These calculated values have been blurred a little, so none is exact

According to approximate HSE06, F on O's site next to a vacancy of Hf in zircon-type HfSiO4 (remark: the host may rearrange around F_O–v_Hf(+1)) has a binding energy (positive if they attract) (F_O(+1) + v_Hf(0) → F_O–v_Hf(+1)) of 1.61 eV. At the approximate HSE06 level, a complex of Si on the Al site and a H atom at an interstitial site in sapphire (Al2O3) shows a charge-neutral pair binding energy of 2.78 eV. According to approximate HSE06, a nearest-neighbor pair of a vacancy on the Zn site and a Cl atom occupying a Se site in cubic ZnSe (remark: the host may rearrange around Cl_Se–v_Zn(+1); the host may rearrange around v_Zn(+1)) has a binding energy (positive if they attract) (Fermi level at the valence band's top) of 0.51 eV. According to approximate HSE06, a single Li interstitial in the first coordination shell of Mg at a site normally held by Hf in monoclinic HfO2 (remark: some electrons of Li_i(-1) may be the host's own) has an equilibrium binding energy at the conduction band's bottom of 0.75 eV. At the approximate HSE06 level, the P_Ge-F_i pair in zinc-blende SiGe (F-43m) (an ordered alloy) (remark: F_i can rearrange into a lower defect) shows a binding energy (positive if they attract) (between neutral defects) of 1.64 eV. At the approximate HSE06 level, C in place of one N atom next to a V_Al vacancy in wurtzite AlN (remark: C_N–v_Al(-4) may not be converged; C_N–v_Al can rearrange into a lower defect; v_Al can rearrange into a lower defect) shows an association energy for C_N(-1) + v_Al(-3) → C_N–v_Al(-4) of -1.94 eV. At the approximate HSE06 level, a complex of a cadmium atom occupying an indium site and tin at an indium site in zinc-blende InP shows a fixed-charge binding energy (q = 0) of 0.26 eV. At the approximate HSE06 level, a vacancy on the Mo sublattice directly beside a single Se atom replacing S in bulk 2H-MoS2 (remark: Se_S–v_Mo(-3) may not be converged; v_Mo(-3) may not be converged) shows a binding energy of the complex formed via Se_S(0) + v_Mo(-3) → Se_S–v_Mo(-3) of -0.28 eV. At the approximate HSE06 level, Al on Sn's site next to F on O's site in rutile SnO2 shows a binding energy, neutral complex from neutral partners of 3.05 eV. According to approximate HSE06, a F_O substitution next to a tin atom occupying a silicon site in low quartz (SiO2) (remark: the host may rearrange around F_O–Sn_Si(-1)) has a Fermi-level-dependent binding energy at the conduction band's bottom of 1.66 eV. According to approximate HSE06, Sc on Si's site next to interstitial F in 4H-SiC has a binding energy (positive if they attract) (Sc_Si(-1) + F_i(-1) → Sc_Si–F_i(-2)) of 0.19 eV. According to approximate HSE06, a complex of substitutional Mg on the Zn sublattice and Si substituting for Ga in crystalline InGaZnO4, with Ga and Zn ordered in rows has a binding energy (positive if they attract) (Mg_Zn(0) + Si_Ga(+1) → Mg_Zn–Si_Ga(+1)) of -0.14 eV. At the approximate HSE06 level, Be on Ga's site next to Sn on In's site in In0.5Ga0.5As, with In and Ga in alternate (001) planes (the real alloy is mostly random) (remark: Be_Ga–Sn_In(0) can rearrange into a lower defect) shows a binding energy when E_F lies at the conduction band's bottom of 0.46 eV. According to approximate HSE06, substitutional Si on the N site with a single Al atom replacing Si as its nearest neighbour in beta-Si3N4 (remark: Al_Si–Si_N(+4) may not be converged) has a binding energy (positive if they attract) (Al_Si(0) + Si_N(+2) + 2 h⁺ → Al_Si–Si_N(+4)) of 3.82 eV. According to approximate HSE06, a nearest-neighbor pair of a F_i interstitial and a carbon interstitial in silicon has a complex binding energy with E_F at mid-gap of 1.24 eV. According to approximate HSE06, the nearest-neighbour pair of La substituting for Hf and C at a site normally held by O in HfZrO4 (Pc) (an ordered alloy) has a binding energy (attraction positive) for C_O(-2) + La_Hf(-1) → C_O–La_Hf(-3) of -0.89 eV. According to approximate HSE06, Ti substituting for In with an extra O atom between lattice sites as its nearest neighbour in bixbyite In2O3 has a binding energy (Fermi level at the conduction band's bottom) of 1.4 eV. According to approximate HSE06, the O_As-O_As pair in zinc-blende GaAs (F-43m) (remark: the host may rearrange around O_As–O_As(0)) has a neutral binding energy of 1.75 eV. According to approximate HSE06, Ca on La's site next to a vacancy of La in rhombohedral LaAlO3 (R-3c) (remark: the host may rearrange around Ca_La–v_La(+1); a lower state of Ca_La–v_La(+1) may be missing) has a pair binding energy at total charge +1 of 1.65 eV. At the approximate HSE06 level, a nearest-neighbor pair of substitutional magnesium on the carbon sublattice and aluminum in place of one carbon atom in diamond (C) shows a binding energy of the complex formed via Al_C(-1) + Mg_C(+1) → Al_C–Mg_C(0) of 3.41 eV. At the approximate HSE06 level, Mg on the Zr sublattice paired with substitutional Hf on the Zr site at nearest-neighbour distance in monoclinic ZrO2 (P21/c) (remark: the host may rearrange around Hf_Zr–Mg_Zr(+1); the host may rearrange around Mg_Zr(+1)) shows a binding energy of the pair in charge state +1 of 0.1 eV. At the approximate HSE06 level, a nearest-neighbor pair of a F_i interstitial and a missing Ge atom in Ge-I shows a pair binding energy (v_Ge(0) + F_i(-1) → v_Ge–F_i(-1)) of 1.95 eV. At the approximate HSE06 level, Cd substituting for Ga paired with C on the Ga sublattice at nearest-neighbour distance in wurtzite GaN (P63mc) shows a binding energy of the neutral pair of 4.12 eV. At the approximate HSE06 level, the B_Si-F_O complex in Si2N2O (Cmc21) (remark: the host may rearrange around F_O(0)) shows a neutral-state association energy of 6.06 eV.